Estimated by a model fitted to DFT

{"compound": "Pm-3m SrHg(110) on Fm-3m NbN(100)", "method": "estimated r2SCAN+rVV10", "work of separation W_sep [J/m2]": 1.29}
{"compound": "V3B2 (110) on top of Sm2O2Se (01-11)", "method": "estimated r2SCAN+rVV10", "remark": "this method failed a lab check: work of separation", "work of separation W_sep [J/m2]": 2.67}
{"compound": "Ti2O (01-11) on top of KErS2 (10-14)", "method": "estimated r2SCAN+rVV10", "remark": "this method failed a lab check: work of separation", "work of separation W_sep [J/m2]": 1.29}
{"compound": "PdCoO2 (0001) on top of MgB9N (0001)", "method": "estimated r2SCAN+rVV10", "remark": "this method failed a lab check: work of separation", "work of separation W_sep [J/m2]": 5.27}
{"compound": "Hf5Ge3 (10-10) on top of Pt2Si (112)", "method": "estimated r2SCAN+rVV10", "work of separation W_sep [J/m2]": 4.04}
{"compound": "NbSe3 (001) on top of Al (100)", "method": "estimated r2SCAN+rVV10", "work of separation W_sep [J/m2]": 0.9}
{"compound": "Fm-3m ScSe(100) on P6/mmm AlB2(10-12)", "method": "estimated r2SCAN+rVV10", "work of separation W_sep [J/m2]": 1.95}
{"compound": "Pm (0001) on top of K (111)", "method": "estimated r2SCAN+rVV10", "work of separation W_sep [J/m2]": 0.61}
{"compound": "VB2 (10-12) on top of YSe (100)", "method": "estimated r2SCAN+rVV10", "work of separation W_sep [J/m2]": 2.3}
{"compound": "Mo (111) on top of GaSb (111)A", "method": "estimated r2SCAN+rVV10", "remark": "this method failed a lab check: work of separation", "work of separation W_sep [J/m2]": 3.15}
{"compound": "Ir (100) on top of ZrTe (11-20)", "method": "estimated r2SCAN+rVV10", "work of separation W_sep [J/m2]": 3.66}
{"compound": "Ti2O (01-11) on top of Nb2Se (001)", "method": "estimated r2SCAN+rVV10", "work of separation W_sep [J/m2]": 1.97}